Within ML-r²SCAN, AgF$_{24}$K$_3$Na$_4$Ti$_4$ (space group P$\bar{1}$, No. 2) is found to have an effective mass of a hole (m*$_h$) of 47 m_e.
Within ML-r²SCAN, Rh/Ga site exchange in GaMg$_3$Rh (space group Cmcm, No. 63) (charge: 0) is found to have a formation energy of a close antisite pair of 1.13 eV.
Within ML-r²SCAN+rVV10, Cs₃KRbAlBr₆ (space group No. 12) is found to have a predicted VBM–CBM gap of 3.20 eV.
Within ML-r²SCAN, Al$_2$BaHfO$_6$ (space group C2, No. 5) is found to have a high-frequency dielectric constant ε$_∞$ of 3.11.